Estimates for ideal, clean interfaces

{"compound": "Fm-3m Rb2Te(111) on Fm-3m BaF2(111)", "method": "ML-predicted r²SCAN+rVV10", "ideal work of separation [J/m^2]": 0.17}
{"compound": "RuAl(110) coating on Mo2N(100)", "method": "ML-predicted r²SCAN+rVV10", "remark": "this method has passed no lab check, and failed one on pairs that react", "ideal work of separation [J/m^2]": 3.83}